| crystal | theory | remark | min(W_sep, 2γ_metal) [J/m2] |
|---|---|---|---|
| Na(110)/ZnWO4(010) interface | ML-r2SCAN+rVV10 | this method failed a lab check | 0.5 |